Estimated by a model fitted to DFT

Crystal  Functional  Ideal work of separation (W_sep) [J m-2]
rhombohedral Al2O3(01-12) deposited on hexagonal CuAlO2(11-20)  ML-r²SCAN+rVV10  1.34